Neural-network predictions for real and hypothetical materials.

- GdPd2As (Pnma), (103) surface: an ML model of the study of adsorption in HSE06 (starting from r²SCAN+rVV10's structures) adsorption energy of CO by HSE06 -1.18 eV
- ordered Ge₀.₂₅Si₀.₇₅ (P4̄m2, tetragonal), Sb_Ge center, in the growth regime where the defect forms most readily: ML-r²SCAN with HSE06 band edges (remark: further charges may be stable) formation energy with Fermi level in mid gap 0.65 eV